ML-r²SCAN+rVV10 with HSE06 band edges predicts that a film of Ir(001) on ZnTiO3(10−14) has an E_c − E_F at the interface of 1.84 eV.